# Output of a DFT surrogate for known or invented materials (not calculations)

When largely disordered HfCo deposited on a-HfO2, with 7 interfacial O atoms per nm² is calculated with ML-r2SCAN (remark: a learned potential made the glass), the work of separation with slabs frozen at the interface geometry is 3.80 J/m2.
When largely disordered HfRu deposited on a-ZrO2 is calculated with ML-r2SCAN (remark: a learned potential made the glass), the work of separation with slabs frozen at the interface geometry is 4.33 J/m2.
When crystalline TiWC2 on amorphous ZrO2 is calculated with ML-r2SCAN (remark: a learned potential made the glass), the work of separation with slabs frozen at the interface geometry is 1.63 J/m2.
When crystalline W3TaN4 deposited on a-HfO2 is calculated with ML-r2SCAN (remark: a learned potential made the glass), the work of separation with slabs frozen at the interface geometry is 1.36 J/m2.
We ran ML-r2SCAN on crystalline tantalum trialuminide deposited on a-HfO2 (remark: a learned potential made the glass) and found that its work of separation with slabs frozen at the interface geometry is 2.14 J/m2.
We ran ML-r2SCAN on crystalline MoCuC2 deposited on a-ZrO2 (remark: a learned potential made the glass) and found that its work of separation with slabs frozen at the interface geometry is 1.97 J/m2.
When Ta3Ir deposited on a-ZrO2 is calculated with ML-r2SCAN (remark: a learned potential made the glass), the work of separation with slabs frozen at the interface geometry is 3.69 J/m2.
When largely disordered Au3Cr deposited on a-Al2O3, with 4.5 interfacial O atoms per nm² is calculated with ML-r2SCAN (remark: a learned potential made the glass), the work of separation with slabs frozen at the interface geometry is 2.26 J/m2.
When MoSc deposited on a-ZrO2 is calculated with ML-r2SCAN (remark: a learned potential made the glass), the work of separation with slabs frozen at the interface geometry is 4.37 J/m2.
When AuSr deposited on a-HfO2, with 2 interfacial O atoms per nm² is calculated with ML-r2SCAN (remark: a learned potential made the glass), the work of separation with slabs frozen at the interface geometry is 2.51 J/m2.
When crystalline TaAlC2 deposited on a-ZrO2, with 7 interfacial O atoms per nm² is calculated with ML-r2SCAN (remark: a learned potential made the glass), the work of separation with slabs frozen at the interface geometry is 3.14 J/m2.
When Lu3Ca on amorphous HfO2 is calculated with ML-r2SCAN (remark: a learned potential made the glass), the work of separation with slabs frozen at the interface geometry is 3.67 J/m2.
We ran ML-r2SCAN on Mo3Mn deposited on a-HfO2 (remark: a learned potential made the glass) and found that its work of separation with slabs frozen at the interface geometry is 2.79 J/m2.
We ran ML-r2SCAN on largely disordered HfNi on amorphous Al2O3 (remark: a learned potential made the glass) and found that its work of separation with slabs frozen at the interface geometry is 4.07 J/m2.
When largely disordered PbPt on amorphous SiO2 is calculated with ML-r2SCAN (remark: a learned potential made the glass), the work of separation with slabs frozen at the interface geometry is 0.17 J/m2.
We ran ML-r2SCAN on AlMg deposited on a-ZrO2 (remark: a learned potential made the glass) and found that its work of separation with slabs frozen at the interface geometry is 2.01 J/m2.
We ran ML-r2SCAN on largely disordered Au3Cr deposited on a-HfO2 (remark: a learned potential made the glass) and found that its work of separation with slabs frozen at the interface geometry is 1.44 J/m2.
We ran ML-r2SCAN on Co3Mo deposited on a-HfO2, with 2 interfacial O atoms per nm² (remark: a learned potential made the glass) and found that its work of separation with slabs frozen at the interface geometry is 2.58 J/m2.
We ran ML-r2SCAN on crystalline NbZr deposited on a-SiO2 (remark: a learned potential made the glass) and found that its work of separation with slabs frozen at the interface geometry is 2.97 J/m2.
When InIr deposited on a-ZrO2 is calculated with ML-r2SCAN (remark: a learned potential made the glass), the work of separation with slabs frozen at the interface geometry is 0.80 J/m2.
When largely disordered Re3Ca deposited on a-HfO2 is calculated with ML-r2SCAN (remark: a learned potential made the glass), the work of separation with slabs frozen at the interface geometry is 3.91 J/m2.
We ran ML-r2SCAN on crystalline MoScN2 on amorphous ZrO2 (remark: a learned potential made the glass) and found that its work of separation with slabs frozen at the interface geometry is 2.20 J/m2.
When AgTc deposited on a-HfO2 is calculated with ML-r2SCAN (remark: a learned potential made the glass), the work of separation with slabs frozen at the interface geometry is 0.64 J/m2.
When crystalline Ti3AlC4 on amorphous HfO2 is calculated with ML-r2SCAN (remark: a learned potential made the glass), the work of separation with slabs frozen at the interface geometry is 3.55 J/m2.